Machine-learning estimates, not calculations

Q: What does ML-predicted r2SCAN+rVV10 give for hexagonal ScB$_{2}$(11$\bar{2}$0) deposited on cubic LaRu$_{2}$(100)?
A: The work of separation is 4.22 J/m^2.

Q: What does ML-predicted r2SCAN+rVV10 give for cubic Pd$_{3}$Sn(100) deposited on L12 ThRh$_{3}$(100)?
A: The work of separation is 4.43 J/m^2.